A fitted model's guesses:

## SrGa2Se4 in I422
ML-r2SCAN+rVV10 results
electron mass (in the ab plane): 0.39 m_e